Surrogate-model predictions for possibly hypothetical materials (not simulated directly):

ML-r2SCAN run on hexagonal Ge3RhPd2Tc3 (space group P-62m) finished: energy of the lowest-lying plasmon = 20.1 eV